ML-r²SCAN with HSE06 band edges gives InP(110) covered by TiNi3 (remark: this method failed a lab check) an n-type Schottky barrier of 0.29 eV. ML-r²SCAN with HSE06 band edges predicts that β-Ga2O3(100) covered by Yb3Ge5 (remark: this method failed a lab check) has an n-type Schottky barrier of 0.15 eV. ML-r²SCAN with HSE06 band edges predicts that β-Ga2O3(100) covered by Zr2Ga (remark: this method failed a lab check) has an n-type Schottky barrier of 0.11 eV. ML-r²SCAN with HSE06 band edges gives BAs(110) covered by IrSn2 (remark: this method failed a lab check) an n-type Schottky barrier of 1.50 eV. ML-r²SCAN with HSE06 band edges predicts that α-Ga2O3(0001) covered by WSi2 (remark: this method failed a lab check) has an n-type Schottky barrier of 0.61 eV. ML-r²SCAN with HSE06 band edges predicts that 6H-SiC(000-1) covered by WB2 (remark: this method failed a lab check) has an n-type Schottky barrier of 0.38 eV. ML-r²SCAN with HSE06 band edges predicts that diamond(111) covered by NbRh3 (remark: this method failed a lab check) has an n-type Schottky barrier of 4.24 eV. ML-r²SCAN with HSE06 band edges gives Nb2AlC on Ge(110) (remark: this method failed a lab check) an n-type Schottky barrier of 0.39 eV. ML-r²SCAN with HSE06 band edges gives GaN(000-1) covered by Zr3Cu4Si2 (remark: this method failed a lab check) an n-type Schottky barrier of 0.84 eV. ML-r²SCAN with HSE06 band edges predicts that AlGaAs2(110) covered by BaSi (remark: this method failed a lab check) has an n-type Schottky barrier of 0.82 eV. ML-r²SCAN with HSE06 band edges predicts that c-BN(001) covered by CoGa3 (remark: this method failed a lab check) has an n-type Schottky barrier of 3.19 eV. ML-r²SCAN with HSE06 band edges predicts that AlAs(110) covered by PtCoO2 (remark: this method failed a lab check) has an n-type Schottky barrier of 1.07 eV. ML-r²SCAN with HSE06 band edges predicts that Ge(001) covered by HfB2 (remark: this method failed a lab check) has an n-type Schottky barrier of 0.55 eV. ML-r²SCAN with HSE06 band edges predicts that AlN(0001) covered by AuCu (remark: this method failed a lab check) has an n-type Schottky barrier of 2.39 eV. ML-r²SCAN with HSE06 band edges gives Zr5Te4 on GaN(0001) (remark: this method failed a lab check) an n-type Schottky barrier of 0.40 eV. ML-r²SCAN with HSE06 band edges predicts that Ti3Rh5 on Cd2SeTe(001) (remark: this method failed a lab check) has an n-type Schottky barrier of 0.11 eV. ML-r²SCAN with HSE06 band edges predicts that CdTe(110) covered by Mo3Ga (remark: this method failed a lab check) has an n-type Schottky barrier of 0.07 eV. ML-r²SCAN with HSE06 band edges predicts that O-terminated diamond(001) covered by PdCoO2 (remark: this method failed a lab check) has an n-type Schottky barrier of 2.99 eV. ML-r²SCAN with HSE06 band edges predicts that AlGaN2(0001) covered by HfSn (remark: this method failed a lab check) has an n-type Schottky barrier of 1.31 eV. ML-r²SCAN with HSE06 band edges gives AlAs(110) covered by La4Rh3 (remark: this method failed a lab check) an n-type Schottky barrier of 0.67 eV. ML-r²SCAN with HSE06 band edges gives O-terminated diamond(110) covered by NiB (remark: this method failed a lab check) an n-type Schottky barrier of 3.34 eV. ML-r²SCAN with HSE06 band edges gives ZnO(0001) covered by IrSi (remark: this method failed a lab check) an n-type Schottky barrier of -0.50 eV. ML-r²SCAN with HSE06 band edges gives Si(111) covered by ScB2 (remark: this method failed a lab check) an n-type Schottky barrier of 0.33 eV. ML-r²SCAN with HSE06 band edges predicts that diamond(001) covered by AuGa2 (remark: this method failed a lab check) has an n-type Schottky barrier of 4.64 eV.